{"formula": "tetragonal MoSi₂(101) on orthorhombic HfTe₅(010)", "xc": "ML-r²SCAN+rVV10", "work function difference (MoSi₂ minus HfTe₅) [eV]": 0.65}
{"formula": "cubic Pt(100) on hexagonal WN(0001)", "xc": "ML-r²SCAN+rVV10", "work function difference (Pt minus WN) [eV]": 0.59}
{"formula": "cubic VN(100) on orthorhombic Cr₃C(010)", "xc": "ML-r²SCAN+rVV10", "work function difference (VN minus Cr₃C) [eV]": -0.86}
{"formula": "trigonal TiSe₂(0001) on orthorhombic TiSi(001)", "xc": "ML-r²SCAN+rVV10", "work function difference (TiSe₂ minus TiSi) [eV]": 1.48}
{"formula": "hexagonal NbAu₂(112̄0) on orthorhombic CaTi₂O₄(010)", "xc": "ML-r²SCAN+rVV10", "work function difference (NbAu₂ minus CaTi₂O₄) [eV]": 2.07}
{"formula": "I4/mmm In(101) on P63/mmc Sn(0001), fit 2", "xc": "ML-r²SCAN+rVV10", "work function difference (In minus Sn) [eV]": -0.21}
{"formula": "P6/mmm TiB2(0001) on I4/mmm Pa(101)", "xc": "ML-r²SCAN+rVV10", "work function difference (TiB₂ minus Pa) [eV]": 2.59}
{"formula": "Pm-3m NiAl(110) on C2/m Hf2Te(001)", "xc": "ML-r²SCAN+rVV10", "work function difference (NiAl minus Hf₂Te) [eV]": 1.50}
{"formula": "cubic Na(100) on tetragonal In(101)", "xc": "ML-r²SCAN+rVV10", "work function difference (Na minus In) [eV]": -1.25}
{"formula": "cubic Al(100) on orthorhombic VB(001), lattice match 4", "xc": "ML-r²SCAN+rVV10", "work function difference (Al minus VB) [eV]": 0.49}
{"formula": "Fm-3m VH2(111) on Cmcm Pd3Te2(021)", "xc": "ML-r²SCAN+rVV10", "work function difference (VH₂ minus Pd₃Te₂) [eV]": -0.41}
{"formula": "hexagonal ThIr₅(0001) on orthorhombic PtGe(001), lattice match 2", "xc": "ML-r²SCAN+rVV10", "work function difference (ThIr₅ minus PtGe) [eV]": 0.57}